Machine-learning estimates for possibly hypothetical materials (not calculations):

thallium(III) selenide (Tl<sub>2</sub>Se<sub>3</sub>) (#186), 300 K | ML-r2SCAN+rVV10 | lattice thermal conductivity κ<sub>l</sub> in the absence of isotopic disorder: 0.47 W/mK
Sc<sub>3</sub>As<sub>2</sub>Al (#164) | ML-r2SCAN+rVV10 | E<sub>form</sub>: -1.14 eV per atom
CoAl(110)/Ti<sub>5</sub>Si<sub>3</sub>(10−10) interface | ML-r2SCAN+rVV10 (remark: this method failed a lab check) | W<sub>sep</sub>: 3.82 J m-2
KSbMoO<sub>6</sub> (#143) | ML-r²SCAN | m<sub>h</sub>: 9.4 m₀
SnSe monolayer/Zn(10-10) | ML-r2SCAN+rVV10 with HSE06 band edges (remark: this method failed a lab check) | Schottky barrier Φ<sub>n</sub>: 0.74 eV
In<sub>0.375</sub>Al<sub>0.4375</sub>Ga<sub>0.1875</sub>P/Si<sub>0.5625</sub>Ge<sub>0.4375</sub> heterostructure grown on GaAs(001) | ML-HSE06 with spin–orbit coupling (remark: this method failed a lab check) | band offset VBM(In<sub>0.375</sub>Al<sub>0.4375</sub>Ga<sub>0.1875</sub>P) − VBM(Si<sub>0.5625</sub>Ge<sub>0.4375</sub>): -0.83 eV
NbCo (011) (#62) | ML-r²SCAN | electron work function: 4.10 eV
Ti<sub>8</sub>Si (01-13) (#164) | ML-RPBE | RPBE adsorption energy of OH: -2.30 eV
TiV4Mo5 (P4/mmm) | ML-r²SCAN | compression modulus: 222 GPa
SiO<sub>2</sub>/HfO<sub>2</sub> (amorphous, oxide dipole layer with Dy/Sn = 50/50) | ML-r²SCAN (remark: a learned potential made the glass; this method failed a lab check; the HfO2 is largely crystalline) | shift in threshold voltage: -0.201 V
Cr in Ag at 800 K | ML-r²SCAN | free energy of grain boundary segregation: -0.03 eV
Ba<sub>7</sub>Zr<sub>4</sub>Ti<sub>7</sub>GeAs<sub>21</sub> (#160) | ML-r²SCAN | shear elastic modulus: 37.9 GPa
Ba<sub>4</sub>Mg<sub>2</sub>Fe<sub>3</sub>B<sub>18</sub>O<sub>36</sub> (#109) | ML-HSE06 | estimated band gap E<sub>g</sub>: 3.89 eV
InTaO4 (Pnc2), (110) surface, from the bulk band edges | ML-HSE06 | IP: 8.38 eV
melt-quenched amorphous Hf<sub>0.91</sub>Mg<sub>0.09</sub>O<sub>x</sub> | ML-r2SCAN+rVV10 (remark: a learned potential made the glass) | gravimetric density: 9.17 g cm⁻³
R-3m NaLuS2(0001) on R-3m UO2F2(0001) | ML-r2SCAN+rVV10 with HSE06 band edges | band offset VBM(NaLuS<sub>2</sub>) − VBM(UO<sub>2</sub>F<sub>2</sub>): 3.17 eV
Tl(0001)/MgF<sub>2</sub>(110) interface | ML-r2SCAN+rVV10 with HSE06 band edges | Schottky barrier Φ<sub>n</sub>: 2.09 eV
La<sub>5</sub>Ga<sub>2</sub> (#15), Ga_La–La_Ga double antisite, charge: 0 | ML-r²SCAN | total energy change on exchanging the positions of two nearby atoms: 1.73 eV
LiAl<sub>5</sub>Te<sub>8</sub> (001) (#111) | ML-r²SCAN | surface energy: 0.26 J m-2
Li<sub>2</sub>YCo<sub>4</sub>Ge<sub>2</sub>P<sub>2</sub> (#11) | ML-r²SCAN | shear elastic modulus: 71 GPa
amorphous Sb48S38Te14 | ML-r2SCAN+rVV10 (remark: a learned potential made the glass) | elastic modulus (E): 21.5 GPa
In<sub>0.875</sub>Ga<sub>0.125</sub>As/In<sub>0.625</sub>Al<sub>0.375</sub>As<sub>0.4375</sub>P<sub>0.5625</sub> heterostructure grown on In<sub>0.5</sub>Al<sub>0.5</sub>As(001) | ML-HSE06 with spin–orbit coupling (remark: this method failed a lab check) | band offset VBM(In<sub>0.875</sub>Ga<sub>0.125</sub>As) − VBM(In<sub>0.625</sub>Al<sub>0.375</sub>As<sub>0.4375</sub>P<sub>0.5625</sub>): 0.50 eV
GeCu<sub>2</sub>Ga<sub>5</sub> (#71) | ML-r²SCAN | shear elastic modulus: 23.5 GPa
melt-quenched amorphous Al<sub>0.59</sub>Ga<sub>0.22</sub>Ta<sub>0.19</sub>O<sub>x</sub> | an ML model of a learned potential | specific mass: 4.46 g cm⁻³
BaMg<sub>2</sub>AgAs<sub>16</sub>P (#14) | ML-r2SCAN+rVV10 | effective mass of electrons: 0.51 m₀
melt-quenched amorphous Hf<sub>0.6</sub>P<sub>0.4</sub>O<sub>x</sub> | ML-r2SCAN with HSE06's shift (remark: a learned potential made the glass; this method failed a lab check) | estimated E<sub>Tauc</sub>: 6.04 eV
ZrGe2 on O-terminated diamond(001) | ML-r2SCAN with HSE06 band edges (remark: this method failed a lab check) | Schottky barrier Φ<sub>n</sub>: 3.33 eV
NaCoRhF<sub>6</sub> (#149) | ML-r2SCAN+U+rVV10 and HSE06 | ε<sub>∞</sub>: 2.35
amorphous Hf68La23Co9 oxide | ML-r2SCAN with HSE06's shift (remark: a learned potential made the glass; this method failed a lab check) | estimated E<sub>Tauc</sub>: 4.69 eV
KCeCl<sub>5</sub> (#15) | ML-r2SCAN+rVV10 | E<sub>form</sub>: -2.29 eV per atom
AlAs<sub>0.8125</sub>Sb<sub>0.1875</sub>/Al<sub>0.0625</sub>Ga<sub>0.9375</sub>As<sub>0.75</sub>Sb<sub>0.25</sub> heterostructure grown on ZnS<sub>0.4375</sub>Te<sub>0.5625</sub>(001) | ML-HSE06 with spin–orbit coupling (remark: this method failed a lab check) | band offset VBM(AlAs<sub>0.8125</sub>Sb<sub>0.1875</sub>) − VBM(Al<sub>0.0625</sub>Ga<sub>0.9375</sub>As<sub>0.75</sub>Sb<sub>0.25</sub>): -0.53 eV
Ti<sub>4</sub>Mo<sub>2</sub>Al<sub>3</sub> (#12) | ML-r²SCAN | E<sub>form</sub>: -0.29 eV per atom